Sc$_4$C$_2$PS [#187] by ML-r2SCAN → reflectance (450 nm) 36.7 %
Sc$_4$CoZn$_3$ [#123] by ML-r2SCAN → reflectance (650 nm) 45.1 %
Gd$_2$Ti$_4$O$_{11}$ [#15] by ML-r2SCAN → formation energy with spin-orbit coupling -3.51 eV/atom
Li3Sc3GeS8 [R-3m] by ML-r²SCAN + SOC → valence spin splitting coefficient α 0.0000 eV Å
YLa2Si2 [P4/mbm] by ML-r2SCAN → least unscreened plasma energy over polarisations 1.88 eV
Ra(O2)2 [P21/c] by ML-r²SCAN shifted to the HSE06 gap → refractive index at 589 nm 1.85
LiVO$_3$ [#148] by ML-r2SCAN → hole Frohlich coupling 3.5
WAlIr [#74] by ML-r2SCAN → daylight through a 10 nm film 18.9 %
BaMgMnN$_3$ [#4] by ML-r2SCAN → hole polaron binding 78 meV
Na4OsH6 [R-3c] by ML-r²SCAN shifted to the HSE06 gap + SOC → onset of direct absorption at 10 per μm 4.34 eV
amorphous Bi61Ga39 oxide by ML-r²SCAN+rVV10 (remark: a learned potential made the glass) → mean coordination of the cations 4.75
Y$_2$Mg$_2$AlPd [#123] by ML-r2SCAN → mean interband ε2 from 800 to 2500 nm 37.1